At the ML-DFT-r2SCAN level, the (10-17) SmWN3 surface in R3c, #161 (remark: 4f levels left out) shows an ionization potential (IP) of 5.31 eV.